Surrogate-model predictions

At the ML-estimated r²SCAN+rVV10 level, Pm-3m NbIr3(111) on Pnna SnWO4(010) (remark: this method failed a lab check: work of separation) shows a work of separation of 1.46 J/m^2.